Machine-learning estimates for possibly hypothetical materials (not first-principles results):

When O₁₀H₂₄ScN₃ (space group P-1, no. 2) is calculated with ML-r²SCAN+rVV10 shifted to the HSE06 gap, the onset of direct absorption at 1 per μm is 6.80 eV.